Estimated by a model fitted to DFT

* V3B2(100)/Ti2N(110) interface: ML-r2SCAN+rVV10 separation work 4.8 J/m²